Estimated by a model fitted to DFT

compound; theory; remark; work of separation [J/m²]
TlInS2(10-12) [P63/mmc] deposited on AlP(110) [F-43m]; ML-r2SCAN+rVV10; -; 0.99
RuAl(110) [Pm-3m] deposited on Al2O3(100) [C2/m]; ML-r2SCAN+rVV10; this method failed a lab check: work of separation; 0.85